Surrogate-model predictions

1. tetragonal SnF<sub>4</sub> (001) on a trigonal CaMg<sub>2</sub>Bi<sub>2</sub> (0001) substrate: ML-estimated r2SCAN+rVV10 work of separation 1 J/m²
2. hexagonal Y<sub>5</sub>Ge<sub>3</sub> (10-10) on a hexagonal WSe<sub>2</sub> (0001) substrate: ML-estimated r2SCAN+rVV10 (remark: this method failed a lab check: work of separation) work of separation 1.2 J/m²
3. hexagonal InGaO<sub>3</sub> (0001) on a hexagonal CuScO<sub>2</sub> (10-10) substrate: ML-estimated r2SCAN+rVV10 work of separation 1.7 J/m²
4. F-43m GaP(100) on Fm-3m Rb2O(100): ML-estimated r2SCAN+rVV10 work of separation 0.5 J/m²
5. I4/mmm HfH2(112) on Pbam Ca2SnO4(101): ML-estimated r2SCAN+rVV10 (remark: this method failed a lab check: work of separation) work of separation 1.8 J/m²
6. orthorhombic MgTi<sub>2</sub>O<sub>5</sub> (001) on a tetragonal Li<sub>2</sub>CN<sub>2</sub> (101) substrate: ML-estimated r2SCAN+rVV10 work of separation 1.4 J/m²
7. P4/mmm TiAl(110) on Pm-3m YPd3(100): ML-estimated r2SCAN+rVV10 work of separation 4.9 J/m²
8. orthorhombic PtSi (011) on a fcc Ag (111) substrate: ML-estimated r2SCAN+rVV10 work of separation 2.1 J/m²
9. tetragonal Ba<sub>2</sub>SnO<sub>4</sub> (001) on a zinc-blende ZnTe (100) substrate: ML-estimated r2SCAN+rVV10 work of separation 0.9 J/m²
10. fcc Pt (111) on a cubic Rb<sub>2</sub>SnCl<sub>6</sub> (100) substrate: ML-estimated r2SCAN+rVV10 (remark: this method failed a lab check: work of separation) work of separation 0.4 J/m²
11. perovskite NdScO<sub>3</sub> (100) on an ilmenite-type CaSnO<sub>3</sub> (10-14) substrate: ML-estimated r2SCAN+rVV10 work of separation 2.3 J/m²
12. Fm-3m PbTe(110) on Cmcm CaPtO3(110): ML-estimated r2SCAN+rVV10 work of separation 1.1 J/m²
13. cubic YPt<sub>3</sub> (100) on a tetragonal PbTiO<sub>3</sub> (210) substrate: ML-estimated r2SCAN+rVV10 (remark: this method failed a lab check: work of separation) work of separation 1.9 J/m²
14. tetragonal InBi (001) on a hexagonal MgB<sub>2</sub> (10-11) substrate: ML-estimated r2SCAN+rVV10 work of separation 0.8 J/m²
15. P-6m2 LiPd(10-11) on P42/mnm MoO2(001): ML-estimated r2SCAN+rVV10 work of separation 2.3 J/m²
16. cubic NaBr (100) on a monoclinic InTaO<sub>4</sub> (110) substrate: ML-estimated r2SCAN+rVV10 work of separation 0.4 J/m²
17. hexagonal Nb<sub>5</sub>N<sub>6</sub> (0001) on a hexagonal BaAgP (0001) substrate: ML-estimated r2SCAN+rVV10 (remark: this method failed a lab check: work of separation) work of separation 1.8 J/m²
18. Pnma NiSi(111) on Pnma BiCuS2(001): ML-estimated r2SCAN+rVV10 (remark: this method failed a lab check: work of separation) work of separation 1.7 J/m²
19. cubic LaCd (100) on an orthorhombic InGaN<sub>2</sub> (010) [wurtzite (10-10)] substrate: ML-estimated r2SCAN+rVV10 (remark: this method failed a lab check: work of separation) work of separation 2.6 J/m²
20. P-421c Pd4Se(001) on R-3c InF3(10-14): ML-estimated r2SCAN+rVV10 (remark: this method failed a lab check: work of separation) work of separation 1.1 J/m²
21. Fm-3m Cu(100) on I4/mmm Na4OI2(001): ML-estimated r2SCAN+rVV10 (remark: this method failed a lab check: work of separation) work of separation 0.5 J/m²
22. monoclinic HfZrO<sub>4</sub> (001) [ferroelectric hafnia (100)] on a trigonal CdAs<sub>2</sub>O<sub>6</sub> (10-12) substrate: ML-estimated r2SCAN+rVV10 work of separation 1.6 J/m²
23. orthorhombic PtSi (100) on a MAX-phase Ti<sub>2</sub>AlN (0001) substrate: ML-estimated r2SCAN+rVV10 work of separation 4.4 J/m²
24. monoclinic Ta<sub>6</sub>S (10-1) on a trigonal SiO<sub>2</sub> (10-10) substrate: ML-estimated r2SCAN+rVV10 (remark: this method failed a lab check: work of separation) work of separation 2.9 J/m²